Surrogate-model predictions

With ML-predicted HSE06, we obtain for the Ti_Si-Zn_Si complex in 4H-SiC a complex binding energy with E_F at the conduction band's bottom of 0.06 eV.
Calculations on an extra, interstitial H atom paired with an extra, interstitial N atom in diamond with ML-estimated HSE06 yield a binding energy (positive if they attract) (H_i(0) + N_i(0) → H_i–N_i(0)) of 3.65 eV.
Calculations on F on O's site next to S on O's site in bixbyite In2O3 (Ia-3) with surrogate HSE06 yield a E_B (neutral) of 0.17 eV.
With surrogate r2SCAN, we obtain for nitrogen hopping via vacancies in ZrO2 (P42/nmc) (tetragonal, on O's site, paired with a vacancy of O, charge +1) a migration barrier of 1.16 eV.
Calculations on the nearest-neighbour configuration of Cd substituting for Sn and interstitial C in rutile SnO2 (P42/mnm) with estimated HSE06 (remark: shallow levels aren't counted) yield a +3/+2 transition level relative to the CBM (downward) of 2.82 eV.
With estimated HSE06, we obtain for I substituting for N as a nearest neighbour of the Y-on-Si substitution in beta-Si3N4 (remark: shallow levels aren't counted) a ε(+2/+1) − E_V of 0.24 eV.
With surrogate HSE06, we obtain for a complex of Fe at an Al site and Zn in place of one Al atom in α-Al2O3 a binding energy of the pair in charge state -3 of -0.78 eV.
Calculations on the nearest-neighbour configuration of a single Na interstitial and one Nb atom in place of a host B atom in BN (F-43m) with surrogate HSE06 yield a pair binding energy (Nb_B(+2) + Na_i(+1) → Nb_B–Na_i(+3)) of -0.93 eV.
Calculations on Be occupying one Zn site with Mg occupying one Zn site as its nearest neighbour in wurtzite ZnO with ML-predicted HSE06 (remark: shallow levels aren't counted) yield a ε(+1/0) above the valence band maximum of 0.13 eV.
Calculations on Ca on Ga's site next to interstitial N in wurtzite GaN with surrogate HSE06 yield a binding energy at E_F = the valence band's top of 1.87 eV.
Calculations on one Ti atom in place of a host Ga atom as a nearest neighbour of Cu occupying one Ga site in cubic GaAs with ML-HSE06 (remark: shallow levels aren't counted) yield a 0/-1 level below the conduction band minimum of 1.13 eV.
With surrogate HSE06, we obtain for Fe on Zr's site next to In on Hf's site in Hf0.5Zr0.5O2 in hafnia's polar orthorhombic form, with Hf and Zr in alternate (001) planes a binding energy of the pair in charge state -2 of -0.07 eV.
With surrogate HSE06, we obtain for a nearest-neighbor pair of Cd substituting for Ge and C in place of one Ge atom in tetragonal GeO2 a pair binding energy (C_Ge(0) + Cd_Ge(-2) → C_Ge–Cd_Ge(-2)) of 0.72 eV.
With ML-HSE06, we obtain for a complex of substitutional gallium on the silicon sublattice and substitutional phosphorus on the oxygen sublattice in α-quartz SiO2 an energy released by the reaction Ga_Si(-1) + P_O(0) → Ga_Si–P_O(-1) of 0.68 eV.
With surrogate HSE06, we obtain for substitutional Al on the Si site immediately neighbouring Zr substituting for Si in Si2N2O (Cmc21) a binding energy of the pair in charge state -1 of 0.05 eV.
Calculations on a nearest-neighbor pair of an O interstitial and a F_S substitution in 2H-MoS2 (P63/mmc) with ML-predicted HSE06 (remark: shallow levels aren't counted) yield a charge transition level (+1/0) below the conduction band minimum of 0.89 eV.
Calculations on Hf_i with charge +2 in orthorhombic YF3 with ML-HSE06 yield a migration barrier of 1.62 eV.
With estimated HSE06, we obtain for the As-on-Ti substitution immediately neighbouring the B-on-Ti substitution in anatase TiO2 a binding energy, neutral complex from neutral partners of 2.98 eV.
Calculations on the Te vacancy immediately neighbouring one F atom in place of a host Te atom in zinc-blende CdTe (F-43m) with ML-predicted HSE06 yield a binding energy (positive if they attract) (Fermi level at the conduction band's bottom) of 0.48 eV.
With surrogate HSE06, we obtain for P(i) carrying total charge +1 in WS2 (bulk 2H) a migration enthalpy of 0.88 eV.
Calculations on a Mn atom occupying a Hf site next to a Ni atom at an interstitial site in ferroelectric orthorhombic HfO2 with surrogate HSE06 yield a binding energy for Mn_Hf(+1) + Ni_i(+4) → Mn_Hf–Ni_i(+5) of -0.08 eV.
Calculations on As on N's site next to Ga on Al's site in wurtzite AlN with ML-HSE06 (remark: shallow levels aren't counted) yield a +1/0 thermodynamic level (from VBM) of 1.3 eV.
With surrogate HSE06, we obtain for C on O's site next to interstitial Cl in hexagonal La2O3 a fixed-charge binding energy for C_O(-2) + Cl_i(-1) → C_O–Cl_i(-3) of 0.13 eV.
With ML-predicted HSE06, we obtain for S on O's site next to Si on Hf's site in hafnon, HfSiO4 a binding energy (positive if they attract) (Fermi level at mid-gap) of 1.61 eV.
With ML-estimated HSE06, we obtain for the C_P-Ga_P complex in zinc-blende InP (remark: shallow levels aren't counted) a transition level above valence band (-1/-2) of 1.16 eV.
With ML-HSE06, we obtain for a nearest-neighbor pair of tin replacing a zinc atom and a Mg_Zn substitution in zinc-blende ZnS (remark: shallow levels aren't counted) a (0/-2) level measured from the valence band maximum of 3.36 eV.
With estimated HSE06, we obtain for a vacancy left by a missing Ga atom paired with substitutional Li on the Ga site at nearest-neighbour distance in zinc-blende GaSb a pair binding energy (Li_Ga(-2) + v_Ga(-1) → Li_Ga–v_Ga(-3)) of -0.07 eV.
With estimated HSE06 hybrid DFT, we obtain for an O interstitial neighboring a vanadium interstitial in silicon-I a binding energy (positive if they attract) (O_i(0) + vanadium_i(0) → O_i–vanadium_i(0)) of 0.66 eV.
Calculations on F interstitial in Nb (Im-3m) (bcc) with surrogate r2SCAN yield a migration enthalpy of 0.8 eV.
With surrogate r2SCAN, we obtain for Bi interstitial with charge +5 in LaAlO3 (rhombohedral) a hopping barrier for long-range diffusion of 2.79 eV.
Calculations on the Al_Ga-Cl_As complex in In0.5Ga0.5As, with In and Ga in alternate (001) planes (the real alloy is mostly random) with estimated HSE06 yield a binding energy (attraction positive) for Al_Ga(0) + Cl_As(0) → Al_Ga–Cl_As(0) of 0.33 eV.
Calculations on nickel migration by the interstitial mechanism in GaP (F-43m) (zinc-blende, charge +2) with ML-HSE06 yield an activation energy for migration of 0.97 eV.